Values estimated by a neural network for real and hypothetical materials (not simulated directly):

ML-r2SCAN+rVV10 with HSE06 band edges run on Ni(111)/LaPO4(001) (monazite structure) stack finished: φ_Bn = 3.30 eV
ML-r2SCAN+rVV10 with HSE06 band edges run on Ce(001)/HfO2(100) (polar orthorhombic hafnia structure) stack finished: φ_Bn = 1.42 eV
ML-r2SCAN+rVV10 with HSE06 band edges run on Au(001)/SrF2(110) (fluorite structure) stack finished: φ_Bn = 5.01 eV
ML-r2SCAN+rVV10 with HSE06 band edges run on W(110) on MgO(110) (rock salt structure) finished: φ_Bn = 2.55 eV